Estimated by a model fitted to DFT

{"compound": "P63/m Nb3Se4(11-20) on top of P63/m Ti3Se4(11-20)", "method": "ML-estimated r2SCAN+rVV10", "work of separation [J/m²]": 1.6}
{"compound": "I4/mmm Sr2TiO4(001) on top of R3c Ag3AsS3(11-20)", "method": "ML-estimated r2SCAN+rVV10", "work of separation [J/m²]": 0.6}
{"compound": "P6/mmm LaGa2(0001) on top of R-3m Tl2O(0001)", "method": "ML-estimated r2SCAN+rVV10", "remark": "this method failed a lab check: work of separation", "work of separation [J/m²]": 1.2}
{"compound": "I4/mmm ZrAl3(101) on top of Ia-3 Mg3P2(110)", "method": "ML-estimated r2SCAN+rVV10", "remark": "this method failed a lab check: work of separation", "work of separation [J/m²]": 1.5}
{"compound": "P63/mmc PdTe(10-10) on top of R-3m SrCN2(11-20)", "method": "ML-estimated r2SCAN+rVV10", "remark": "this method failed a lab check: work of separation", "work of separation [J/m²]": 0.5}
{"compound": "P-6m2 WC(10-11) on top of Pm-3m LaB6(111)", "method": "ML-estimated r2SCAN+rVV10", "work of separation [J/m²]": 3}
{"compound": "Cmcm LaRh(001) on top of I4/mmm WSi2(110)", "method": "ML-estimated r2SCAN+rVV10", "work of separation [J/m²]": 2.8}
{"compound": "P-62m Pd2Ge(10-10) on Pmmn RuB2(001)", "method": "ML-estimated r2SCAN+rVV10", "work of separation [J/m²]": 3.6}
{"compound": "P6/mmm LaZn5(10-10) on top of I4/mcm CoSn2(100)", "method": "ML-estimated r2SCAN+rVV10", "work of separation [J/m²]": 2.2}
{"compound": "Fm-3m Co2MnSi(110) on Pm-3m RbCaF3(110)", "method": "ML-estimated r2SCAN+rVV10", "remark": "this method failed a lab check: work of separation", "work of separation [J/m²]": 0.6}
{"compound": "Ag(001) on TiO2(001) (brookite structure)", "method": "ML-estimated r2SCAN+rVV10", "remark": "this method failed a lab check: a work of adhesion's change between two substrates", "work of separation [J/m²]": 0.7}
{"compound": "P-62m Pd2Ge(11-21) on top of Fm-3m Al(111)", "method": "ML-estimated r2SCAN+rVV10", "work of separation [J/m²]": 2.7}
{"compound": "P21/c Co2Al9(001) on top of F-43m YNiSb(110)", "method": "ML-estimated r2SCAN+rVV10", "remark": "this method failed a lab check: work of separation", "work of separation [J/m²]": 2.3}
{"compound": "R-3m SrSn2As2(0001) on Fm-3m TbTe(100)", "method": "ML-estimated r2SCAN+rVV10", "work of separation [J/m²]": 0.5}
{"compound": "P-3m1 TiTe2(0001) on F-43m InSb(100)", "method": "ML-estimated r2SCAN+rVV10", "remark": "this method failed a lab check: work of separation", "work of separation [J/m²]": 0.3}
{"compound": "I4/mmm NbGa3(112) on top of Fdd2 Sr3P4(010)", "method": "ML-estimated r2SCAN+rVV10", "remark": "this method failed a lab check: work of separation", "work of separation [J/m²]": 1.2}
{"compound": "P2/c MgWO4(010) on Pnma SrCaGe(100)", "method": "ML-estimated r2SCAN+rVV10", "work of separation [J/m²]": 0.9}
{"compound": "P4/mbm Hf3Si2(100) on top of Cmcm Gd3NbO7(111)", "method": "ML-estimated r2SCAN+rVV10", "remark": "this method failed a lab check: work of separation", "work of separation [J/m²]": 2.5}
{"compound": "Pm-3m NbIr3(110) on top of P4/nmm NdSF(001)", "method": "ML-estimated r2SCAN+rVV10", "remark": "this method failed a lab check: work of separation", "work of separation [J/m²]": 2.2}
{"compound": "P4/mbm Ta3B2(110) on top of R-3 MgTiO3(0001)", "method": "ML-estimated r2SCAN+rVV10", "remark": "this method failed a lab check: work of separation", "work of separation [J/m²]": 2.2}
{"compound": "P-3m1 HfSe2(0001) on Cmcm BaPdS2(010)", "method": "ML-estimated r2SCAN+rVV10", "work of separation [J/m²]": 0.4}
{"compound": "P42/mnm RuO2(101) on top of Pm-3m LaCd(100)", "method": "ML-estimated r2SCAN+rVV10", "work of separation [J/m²]": 4.9}
{"compound": "Fe(110)/YVO4(110) (zircon type)", "method": "ML-estimated r2SCAN+rVV10", "remark": "this method failed a lab check: a work of adhesion's change between two substrates", "work of separation [J/m²]": 1.5}
{"compound": "P-3m1 Ag2F(01-11) on top of C2/c Ta6S(001)", "method": "ML-estimated r2SCAN+rVV10", "work of separation [J/m²]": 3.4}